Estimates for ideal, clean interfaces

1. Cd(0001)/orthorhombic perovskite-structured LaGaO$_{3}$(120): estimated r²SCAN+rVV10 (remark: this method failed a lab check: a work of adhesion's change between two substrates) work of separation W$_{sep}$ 0.6 J/m^2
2. bct In(101) grown on hexagonal PbI$_{2}$(0001) [4H polytype]: estimated r²SCAN+rVV10 (remark: this method failed a lab check: work of separation) work of separation W$_{sep}$ 0.25 J/m^2
3. rutile-type RuO$_{2}$(101) grown on D8m W$_{5}$Si$_{3}$(110): estimated r²SCAN+rVV10 work of separation W$_{sep}$ 3.68 J/m^2
4. β-DyH$_{2}$(111) grown on hexagonal Ti$_{3}$Se$_{4}$(10-10): estimated r²SCAN+rVV10 work of separation W$_{sep}$ 1.46 J/m^2
5. chalcopyrite MgGeP$_{2}$(001) grown on pyrite-type PtAs$_{2}$(110): estimated r²SCAN+rVV10 work of separation W$_{sep}$ 1.74 J/m^2
6. P63/mmc Ru(0001) on Pm-3m ThTe(111): estimated r²SCAN+rVV10 work of separation W$_{sep}$ 3.41 J/m^2
7. Pb(001)/HfO$_{2}$(210) (polar orthorhombic hafnia type): estimated r²SCAN+rVV10 (remark: this method failed a lab check: a work of adhesion's change between two substrates) work of separation W$_{sep}$ 0.63 J/m^2
8. MgCu2-type HfMo$_{2}$(110) grown on monoclinic ZrS$_{3}$(001): estimated r²SCAN+rVV10 (remark: this method failed a lab check: work of separation) work of separation W$_{sep}$ 2.96 J/m^2
9. C2/m Nb2Se(100) on R-3c IrF3(10-11): estimated r²SCAN+rVV10 (remark: this method failed a lab check: work of separation) work of separation W$_{sep}$ 2.48 J/m^2
10. trigonal IrGe$_{4}$(0001) grown on cubic Co$_{2}$MnSi(111): estimated r²SCAN+rVV10 work of separation W$_{sep}$ 3.68 J/m^2
11. orthorhombic Ru$_{5}$Si$_{3}$(100) grown on PbFCl-type LaSF(001): estimated r²SCAN+rVV10 (remark: this method failed a lab check: work of separation) work of separation W$_{sep}$ 1.75 J/m^2
12. pyrochlore Bi$_{2}$Ir$_{2}$O$_{7}$(111) grown on fcc Cu(110): estimated r²SCAN+rVV10 work of separation W$_{sep}$ 1.99 J/m^2
13. orthorhombic Pd$_{2}$B(110) grown on face-centered cubic Pt(100): estimated r²SCAN+rVV10 work of separation W$_{sep}$ 3.61 J/m^2
14. Pd(111) on Ga2O3(010) (β-gallia structure): estimated r²SCAN+rVV10 (remark: this method failed a lab check: a work of adhesion's change between two substrates) work of separation W$_{sep}$ 1.82 J/m^2
15. cubic Laves phase LuIr$_{2}$(100) grown on cubic LiZn(111): estimated r²SCAN+rVV10 work of separation W$_{sep}$ 2.94 J/m^2
16. C49 ZrSi$_{2}$(010) grown on B2 NdCd(100): estimated r²SCAN+rVV10 work of separation W$_{sep}$ 3.81 J/m^2
17. cubic TmMg(100) grown on cubic MgPd(100): estimated r²SCAN+rVV10 work of separation W$_{sep}$ 3.29 J/m^2
18. monoclinic TaSb$_{2}$(001) grown on D0a Cu$_{3}$Al(100): estimated r²SCAN+rVV10 work of separation W$_{sep}$ 2.79 J/m^2
19. Cu$_{3}$Au(111)/wurtzite-structured GaN(10−10): estimated r²SCAN+rVV10 (remark: this method failed its lab check) work of separation W$_{sep}$ 1.81 J/m^2
20. tetragonal CaO$_{2}$(001) grown on orthorhombic inverse perovskite Sr$_{3}$SiO(010): estimated r²SCAN+rVV10 work of separation W$_{sep}$ 1.36 J/m^2
21. cubic LaMg(100) grown on orthorhombic Cs$_{2}$S$_{3}$(110): estimated r²SCAN+rVV10 (remark: this method failed a lab check: work of separation) work of separation W$_{sep}$ 2.17 J/m^2
22. fcc Cu(110) grown on orthorhombic TcP$_{3}$(100): estimated r²SCAN+rVV10 (remark: this method failed a lab check: work of separation) work of separation W$_{sep}$ 2.34 J/m^2
23. orthorhombic PtSi(100) grown on monoclinic Al$_{2}$O$_{3}$(100): estimated r²SCAN+rVV10 (remark: this method failed a lab check: work of separation) work of separation W$_{sep}$ 0.61 J/m^2
24. cubic TbHg(111) grown on monoclinic AlWO$_{4}$(20-1): estimated r²SCAN+rVV10 (remark: this method failed a lab check: work of separation) work of separation W$_{sep}$ 2.73 J/m^2
25. 1T-PtTe$_{2}$(0001) grown on hexagonal MoP(10-11): estimated r²SCAN+rVV10 work of separation W$_{sep}$ 1.53 J/m^2
26. P4/nmm BiOBr(001) on I-4 ZnGa2Se4(100): estimated r²SCAN+rVV10 work of separation W$_{sep}$ 0.17 J/m^2
27. I4/mmm Pt2Si(100) on R-3m RbLuS2(10-14): estimated r²SCAN+rVV10 (remark: this method failed a lab check: work of separation) work of separation W$_{sep}$ 0.94 J/m^2
28. CsCl-type PrMg(110) grown on tetragonal Ta$_{3}$B$_{2}$(100): estimated r²SCAN+rVV10 work of separation W$_{sep}$ 3.02 J/m^2
29. Fm-3m Cu(100) on P4/mmm K2PtCl4(001): estimated r²SCAN+rVV10 (remark: this method failed a lab check: work of separation) work of separation W$_{sep}$ 0.21 J/m^2
30. tetragonal ZrAl$_{3}$(001) grown on tetragonal BiOF(001): estimated r²SCAN+rVV10 (remark: this method failed a lab check: work of separation) work of separation W$_{sep}$ 1.03 J/m^2
31. hexagonal La(0001) grown on orthorhombic RuGa$_{2}$(010): estimated r²SCAN+rVV10 (remark: this method failed a lab check: work of separation) work of separation W$_{sep}$ 2.97 J/m^2
32. tetragonal KAgO(101) grown on trigonal GeO$_{2}$(10-10): estimated r²SCAN+rVV10 work of separation W$_{sep}$ 1.12 J/m^2